Estimates only: a machine-learned model predicted what each named method would give, and no value below is a calculation or measurement. Some random noise has been added.

Note on one Sc atom in an interstitial position placed at the Pd-on-SiGe(001) interface (remark: an idealized interface): segregation energy per atom (most stable interface position minus a position inside the semiconductor) with ML-estimated r2SCAN meta-GGA is about -2.5 eV.
Estimated interfacial dopant segregation energy for Nb on Si(001) with a single Ge atom replacing Si at the interface (remark: an idealized interface) (ML-estimated r2SCAN meta-GGA): about -0.18 eV.
For Sn on a host lattice site at the boundary between Si(110) and a film of Ti₃Pd₅ (remark: an idealized interface), the ML-estimated r2SCAN meta-GGA bulk-to-interface segregation energy is about 0.0 eV.
Our ML-estimated r2SCAN meta-GGA estimate of the segregation energy (negative when the best interface site is more stable than a site inside the semiconductor) for the S interstitial at the junction of TiAl and Ge(111) (remark: an idealized interface) is -1.4 eV.
Modelling the TiAl₃/Si(001) interface with the S_Si substitutional defect (remark: an idealized interface) with ML-estimated r2SCAN meta-GGA, one finds that the solute segregation energy (energy with the dopant at its preferred interface site less that with it in the semiconductor) is -2.3 eV.
